SrTaSe$_{2}$ (R$\bar{3}$m) was studied in ML-DFT-PBEsol, where its resistivity at 300 K equals 87 μΩ cm.
TiCoSi (Pnma) was studied in ML-DFT (r2SCAN), where its resistivity at 300 K equals 93 μΩ cm.
WCuSi$_{2}$ (P4/nmm) was studied in ML-DFT (r2SCAN), where its resistivity at 300 K equals 20.1 μΩ cm.
Within ML-DFT (r2SCAN), LaPdSi$_{6}$ (P4/mmm) is found to have a resistivity at 300 K of 33.9 μΩ cm.
Within ML-DFT (r2SCAN), Ta$_{4}$GeSe$_{2}$ (Cmcm) is found to have a resistivity at 300 K of 104 μΩ cm.
Within ML-DFT-PBEsol, Y$_{2}$Mg$_{4}$C$_{3}$Se (R$\bar{3}$m) is found to have a resistivity at 300 K of 50 μΩ cm.
CaRhGa (Pnma) was studied in ML-DFT (r2SCAN), where its resistivity at 300 K equals 24.0 μΩ cm.
Within ML-DFT-PBEsol, Ti$_{2}$NiGa (P4/mmm) is found to have a resistivity at 300 K of 35.6 μΩ cm.
Y$_{17}$Co$_{3}$ (Pm$\bar{3}$m) was studied in ML-DFT (r2SCAN), where its resistivity at 300 K equals 187 μΩ cm.
Within ML-PBEsol+SOC, Mg$_{9}$Zn$_{4}$Ga$_{4}$Ag$_{3}$S$_{12}$ (P2) is found to have a resistivity at 300 K of 51 μΩ cm.
NiIrSb (P2$_{1}$3) was studied in ML-DFT (r2SCAN), where its resistivity at 300 K equals 37.6 μΩ cm.
Within ML-DFT (r2SCAN), LaAl$_{4}$ (I4/mmm) is found to have a resistivity at 300 K of 24.2 μΩ cm.
Within ML-DFT-PBEsol, Pt2Ga5 (P4/mbm) is found to have a resistivity at 300 K of 28.0 μΩ cm.
Pt$_{3}$La$_{5}$ (I4/mmm) was studied in ML-DFT-PBEsol, where its resistivity at 300 K equals 130 μΩ cm.
Within ML-DFT-PBEsol, Cu$_{3}$WS$_{4}$ (I$\bar{4}$2m) is found to have a resistivity at 300 K of 123 μΩ cm.
Zr$_{6}$NbSb$_{2}$ (P$\bar{6}$2m) was studied in ML-PBEsol+SOC, where its resistivity at 300 K equals 107 μΩ cm.